These calculated values have been blurred a little, so none is exact.

Within the approximate r²SCAN approximation, the metastable double donor level (2+/1+) above Ev for a Ti_Zr-C_O pair in monoclinic zirconium dioxide (#14) takes the value about 2.82 eV.
The short answer is that the approximate r²SCAN metastable donor level (1+/0) above Ev for a Si_Ga-N_As pair in zinc-blende gallium arsenide is about 1.2 eV.
For reference, the approximate HSE06 metastable acceptor ionization energy (0/1-) for a Ge_Al-F_O pair in corundum (aluminum oxide) is 7.87 eV.
System: the N_O defect in HfZrO4 (HZO) (#7, compositionally ordered alloy) (remark: the host may rearrange around N_O(+7); N_O(+7) may not be converged); functional: approximate PBE0; metastable transition level (7+/6+) above Ev: 1.43 eV.
We report the approximate HSE06 metastable donor level (1+/0) above Ev for a V_O-Ge_Y pair in cubic yttria as about 4.5 eV.
Estimated metastable acceptor ionization energy (0/1-) for an O_i-Al_Ga pair in β-gallium(III) oxide (approximate r²SCAN): 2.67 eV.
System: interstitial O next to interstitial O in HfO2 (Pca21) (remark: O_i–O_i(-4) may not be converged); functional: approximate HSE06; metastable transition level (3-/4-) above Ev: about 1.56 eV.
Evaluating the metastable acceptor ionization energy (0/1-) for a H_i-Ti_Hf pair in HfZrO4 (HZO) (#7, compositionally ordered alloy) with approximate HSE06 gives 4.43 eV.
This section concerns a N_O-La_Hf pair in ferroelectric orthorhombic hafnia (remark: La_Hf–N_O(+4) has rearranged away from the named sites; La_Hf–N_O(+4) may not be converged), whose metastable transition level (4+/3+) above Ev in approximate PBE0 is about 1.3 eV.
Within the approximate HSE06 approximation, the metastable triple acceptor level (2-/3-) above Ev for Ge on Zr's site next to Mg on Zr's site in monoclinic ZrO2 (P21/c) takes the value about 4.68 eV.
The entry for a Sr_Hf-Ba_Hf pair in monoclinic hafnia records the approximate r²SCAN metastable transition level (3-/4-) above Ev as 1.57 eV.
Applied to a C_O-C_O pair in monoclinic hafnia (#14) (remark: C_O–C_O(+8) may not be converged; the host may rearrange around C_O–C_O(+8); a level of C_O–C_O may be missing), approximate HSE06 gives the metastable transition level (8+/7+) above Ev as 0.8 eV.
For reference, the approximate HSE06 metastable triple donor level (3+/2+) above Ev for a N_O-La_Zr pair in ZrSiO4 (zirconium silicate) (#141) (remark: La_Zr–N_O(+3) may not be converged; the host may rearrange around La_Zr–N_O(+3)) is 1.52 eV.
Entry for Sc on Hf's site next to interstitial H in HfO2 (Pca21): approximate r²SCAN metastable double acceptor level (1-/2-) above Ev = 2.6 eV.
